Q: What does ML-r2SCAN+rVV10 give for Mn6H8FeF2N2 (P2_1/m, no. 11)?
A: The largest gap in the vibrational density of states (VDOS) is 1149 cm-1.